* Y3AgAs (Cmcm), neutral As vacancy: ML-r2SCAN net moment change per monovacancy (ΔM_vac) 0.006 μ_B
* GeLi₂Te₃ (#44), neutral lithium vacancy defect: ML-r2SCAN net moment change per monovacancy (ΔM_vac) 0.000 μ_B
* Al₂GaTe₃ (#12), neutral tellurium vacancy defect: ML-r²SCANh net moment change per monovacancy (ΔM_vac) 0.000 μ_B
* GeKO₄Sc (#62), neutral oxygen vacancy defect: ML-r2SCAN net moment change per monovacancy (ΔM_vac) 0.003 μ_B
* Ca₂O₆SnZr (#146), neutral oxygen vacancy defect: ML-r2SCAN net moment change per monovacancy (ΔM_vac) 0.001 μ_B
* AgMg₂Se₄Y (#121), neutral selenium vacancy defect: ML-r2SCAN net moment change per monovacancy (ΔM_vac) 0.000 μ_B
* GaGePt₂S₈ (#12), neutral sulfur vacancy defect: ML-r²SCAN+D4 net moment change per monovacancy (ΔM_vac) -0.001 μ_B
* Hf₂KN₃ (#164), neutral nitrogen vacancy defect: ML-r2SCAN net moment change per monovacancy (ΔM_vac) 0.003 μ_B
* SbSe₆Sn₃ (#11), neutral selenium vacancy defect: ML-r²SCAN+rVV10 net moment change per monovacancy (ΔM_vac) -0.001 μ_B
* Ruddlesden–Popper bilayer strontium ruthenate (#139), neutral oxygen vacancy defect: ML-r2SCAN net moment change per monovacancy (ΔM_vac) 0.069 μ_B
* Ga₂IrRh₂Te₂Zr₄ (#186), neutral zirconium vacancy defect: ML-r2SCAN net moment change per monovacancy (ΔM_vac) -0.001 μ_B
* Ga₂GeN₄Zn (#31), neutral nitrogen vacancy defect: ML-r2SCAN net moment change per monovacancy (ΔM_vac) 1.009 μ_B
* Ca3Ga4Ni3Ag14Pt4 (P21/m), neutral Ca vacancy: ML-r2SCAN net moment change per monovacancy (ΔM_vac) 0.002 μ_B
* AsCaSe (#63), neutral calcium vacancy defect: ML-r²SCAN+rVV10 net moment change per monovacancy (ΔM_vac) -0.002 μ_B
* ZnTc₂O₈ (zinc pertechnetate) (#164), neutral oxygen vacancy defect: ML-r2SCAN net moment change per monovacancy (ΔM_vac) -0.002 μ_B
* AgAuHg (#40), neutral mercury vacancy defect: ML-r2SCAN net moment change per monovacancy (ΔM_vac) 0.001 μ_B
* Ir₂MoTi (#123), neutral molybdenum vacancy defect: ML-r2SCAN net moment change per monovacancy (ΔM_vac) 0.001 μ_B
* BBrF₈ (#57), neutral boron vacancy defect: ML-r²SCAN+rVV10 net moment change per monovacancy (ΔM_vac) 1.004 μ_B
* AuBiGe (#44), neutral bismuth vacancy defect: ML-r2SCAN net moment change per monovacancy (ΔM_vac) 0.001 μ_B
* InKO₂ (#166), neutral oxygen vacancy defect: ML-r²SCAN+rVV10 net moment change per monovacancy (ΔM_vac) 0.002 μ_B
* Hf5Pt2Cu3Al3Sn2 (P63mc), neutral Cu vacancy: ML-r²SCAN+rVV10 net moment change per monovacancy (ΔM_vac) 0.001 μ_B
* Ga₆N₃TlV₈ (#147), neutral nitrogen vacancy defect: ML-r2SCAN net moment change per monovacancy (ΔM_vac) 0.015 μ_B
* Al₄As₆O₂₁ (#190), neutral oxygen vacancy defect: ML-r2SCAN net moment change per monovacancy (ΔM_vac) 0.001 μ_B
* K₁₄Ni₇O₂₇ (#71), neutral oxygen vacancy defect: ML-r²SCAN+U net moment change per monovacancy (ΔM_vac) 0.014 μ_B
* Mg₃N₈Nb₄ (#166), neutral nitrogen vacancy defect: ML-r2SCAN net moment change per monovacancy (ΔM_vac) -0.001 μ_B
* Ag₂Al₃Y (#191), neutral aluminum vacancy defect: ML-r2SCAN net moment change per monovacancy (ΔM_vac) -0.001 μ_B
* Mo₂Nb₄O₁₃ (#12), neutral oxygen vacancy defect: ML-r²SCAN+U net moment change per monovacancy (ΔM_vac) 0.011 μ_B
* NbNiPt₂ (#59), neutral nickel vacancy defect: ML-r2SCAN net moment change per monovacancy (ΔM_vac) 0.002 μ_B
* AgO₂Sc (#166), neutral oxygen vacancy defect: ML-r2SCAN net moment change per monovacancy (ΔM_vac) 0.002 μ_B
* Ba₃Pt₄Y (#12), neutral platinum vacancy defect: ML-r2SCAN net moment change per monovacancy (ΔM_vac) 0.002 μ_B
* K₆H₆C₈SN₃O₃ (#2), neutral oxygen vacancy defect: ML-r2SCAN net moment change per monovacancy (ΔM_vac) -0.011 μ_B
* AlGa₂N₃ (#36), neutral nitrogen vacancy defect: ML-r2SCAN net moment change per monovacancy (ΔM_vac) 0.981 μ_B